ML-r2SCAN predicts that the (001) surface of Ag1 K2 Sb1 Se4 (space group I-4, tetragonal) has a surface energy γ of 0.24 J/m2. ML-r2SCAN gives the (100) surface of Ga2 In1 Ti1 (space group Pmma, orthorhombic) a surface energy γ of 0.94 J/m2. ML-r2SCAN+rVV10 gives the (10-1) surface of KNa3Ca8Br20 (space group Pm) a surface energy γ of 0.31 J/m2. ML-r2SCAN predicts that the (10-17) surface of PdSrF6 (space group R-3) has a surface energy γ of 0.38 J/m2.